Machine-learning estimates for materials that may not exist

- Ba9Ca3Al8P4N12 in P-1, No. 2, P self-interstitial: ML-HSE06 hybrid DFT (remark: further charges may be stable) transition level above valence band (0/-1) 1.09 eV
- minrecordite (CaZn(CO3)2), F substitutional on O: ML-r2SCAN with HSE06 band edges (remark: further charges may be stable) transition level above valence band (0/-1) 3.93 eV
- BaV2O6 in C2/m, No. 12, vanadium self-interstitial: ML-HSE06 hybrid DFT (remark: further charges may be stable) transition level above valence band (0/-1) 3.41 eV
- BaHI3O9 in P21/c, No. 14, Sr substitutional on Ba: ML-r2SCAN with HSE06 band edges (remark: further charges may be stable) transition level above valence band (0/-1) 3.85 eV
- SrNbF7 in Pa-3, No. 205, S substitutional on F: ML-r2SCAN with HSE06 band edges (remark: further charges may be stable) transition level above valence band (0/-1) 4.72 eV
- CsSnAs in C2/m, No. 12, As self-interstitial: ML-HSE06 hybrid DFT (remark: further charges may be stable) transition level above valence band (0/-1) 0.29 eV
- Ca3Ge2As4 in P21/c, No. 14, Te substitutional on As: ML-HSE06 hybrid DFT (remark: further charges may be stable) transition level above valence band (0/-1) 1.22 eV
- Np2H2TeS in P-3m1, No. 164, F substitutional on S: ML-HSE06 hybrid DFT (remark: further charges may be stable) transition level above valence band (0/-1) 1.62 eV
- Sr3Ge2O7 in Fm-3m, Nb on Ge's site: ML-DD-RSH-CAM (remark: further charges may be stable) transition level above valence band (0/-1) 4.52 eV
- Rb2BaGeTe4 in I-42m, Cu on Rb's site: ML-r2SCAN+rVV10 with HSE06 band edges (remark: further charges may be stable) transition level above valence band (0/-1) 1.34 eV
- Cs4RuO5 in C2, O vacancy: ML-DD-RSH-CAM (remark: further charges may be stable) transition level above valence band (0/-1) 3.37 eV
- LiCaCuS2 in P3m1, Ca vacancy: ML-DD-RSH-CAM (remark: further charges may be stable) transition level above valence band (0/-1) 0.45 eV